Estimates from a network trained on simulations (not simulated directly).

Task: estimate the ML-r2SCAN+rVV10 result for monolayer SnSe/ZrTe<sub>2</sub>.
Answer: work of separation without relaxation 0.34 J/m²

Task: estimate the ML-r2SCAN+rVV10 result for monolayer BiOI/Pd(111).
Answer: work of separation without relaxation 0.88 J/m²

Task: estimate the ML-r2SCAN+rVV10 result for monolayer WSSe (Se side down)/Ag(111).
Answer: work of separation without relaxation 0.61 J/m²

Task: estimate the ML-r2SCAN+rVV10 result for monolayer TiS<sub>3</sub>/ZrSiSe.
Answer: work of separation without relaxation 0.31 J/m²

Task: estimate the ML-r2SCAN+rVV10 result for monolayer WSSe (Se side down)/Mo(110).
Answer: work of separation without relaxation 1.35 J/m²

Q: What does ML-r2SCAN+rVV10 give for monolayer HfS<sub>2</sub>/Au(110)?
A: The work of separation without relaxation is 0.72 J/m².

Q: What does ML-r2SCAN+rVV10 give for monolayer SnS2 on Zn(0001)?
A: The work of separation without relaxation is 0.52 J/m².

Q: What does ML-r2SCAN+rVV10 give for monolayer α-In<sub>2</sub>Se<sub>3</sub> (tetrahedral In down)/TiTe<sub>2</sub>?
A: The work of separation without relaxation is 0.24 J/m².

Q: What does ML-r2SCAN+rVV10 give for monolayer WSSe (S side down) on TiN(110)?
A: The work of separation without relaxation is 1.18 J/m².

Q: What does ML-r2SCAN+rVV10 give for monolayer BiOBr/Ni(100)?
A: The work of separation without relaxation is 0.70 J/m².

Q: What does ML-r2SCAN+rVV10 give for monolayer GeSe/Fe(110)?
A: The work of separation without relaxation is 3.29 J/m².

Q: What does ML-r2SCAN+rVV10 give for monolayer SnSe/Sn(101)?
A: The work of separation without relaxation is 0.54 J/m².

Task: estimate the ML-r2SCAN+rVV10 result for monolayer ZrSe2 on TiN(110).
Answer: work of separation without relaxation 1.49 J/m²

Task: estimate the ML-r2SCAN+rVV10 result for monolayer HfS<sub>2</sub>/Pt<sub>3</sub>Sn(111).
Answer: work of separation without relaxation 0.82 J/m²

Q: What does ML-r2SCAN+rVV10 give for monolayer MoSe2 on TaC(100)?
A: The work of separation without relaxation is 0.72 J/m².

Q: What does ML-r2SCAN+rVV10 give for monolayer α-In<sub>2</sub>Se<sub>3</sub> (tetrahedral In down)/Mg(0001)?
A: The work of separation without relaxation is 1.00 J/m².